Estimates, from a fitted model

ML-estimated band gap [electron volts]
AlMnSmB2O7: 4.56
NaCr0.8Ti0.2P2Se6: 1.18
GeP2S6: 2.78
monoclinic Zn0.8Mg0.2WO4 [P2/c]: 3.84
orthorhombic InScTe3 [Ama2]: 0.74
Zn0.9Mn0.1Ga2Te4: 1.54
CrSnTaO6: 2.85
KCd3.6Be0.4As3: 0.67
PrIn1.2Er1.8S6: 1.72
Hg4TeBr6: 2.64
As0.12P0.88: 0.24
KAg3O2: 1.75
Mg2Ge0.18Si0.82: 0.77
InSb0.75P0.25: 0.27
K2AgAsSe4: 1.68
Ba2RbSe4: 1.68